Properties predicted by machine learning.

TiPrN2 (Pmmn), neutral nitrogen vacancy defect (VN), at the N-rich extreme / ML-r²SCAN / energy of formation: 3.41 eV
GaRuLa2O6 (P21/c), neutral oxygen vacancy defect (VO), at the O-rich extreme / ML-r²SCAN / energy of formation: 4.48 eV
ordered TlSe0.75S0.25 (P63mc), neutral sulfur vacancy defect (VS), at the S-rich extreme / ML-r2SCAN+rVV10 / energy of formation: 1.35 eV
Sr9Bi2Se6 (Cmcm), neutral Se vacancy, Se-rich / ML-r2SCAN+rVV10 / energy of formation: 5.00 eV
Ba4Fe5 (I4/mmm), neutral iron vacancy defect (VFe), at the Fe-rich extreme / ML-r²SCAN / energy of formation: 0.52 eV
GaZnSe2 (I-42d), neutral selenium vacancy defect (VSe), at the Se-rich extreme / ML-r²SCAN / energy of formation: 2.81 eV
AlBe2AsS2 (P3m1), neutral sulfur vacancy defect (VS), at the S-rich extreme / ML-r²SCAN / energy of formation: 4.68 eV
tin(IV) selenide (I-42d), neutral tin vacancy defect (VSn), at the Sn-rich extreme / ML-r²SCAN / energy of formation: 2.28 eV
BiTmTe3 (R3m), neutral tellurium vacancy defect (VTe), at the Te-rich extreme / ML-r2SCAN+rVV10 / energy of formation: 2.13 eV
BiAg2Rb4P (Amm2), neutral rubidium vacancy defect (VRb), at the Rb-rich extreme / ML-r²SCAN / energy of formation: 1.66 eV
C18H14N8 (P-1), neutral N vacancy, N-rich / ML-r²SCAN / energy of formation: 1.07 eV
Zn2OS (P3m1), neutral sulfur vacancy defect (VS), at the S-rich extreme / ML-r2SCAN+rVV10 / energy of formation: 3.28 eV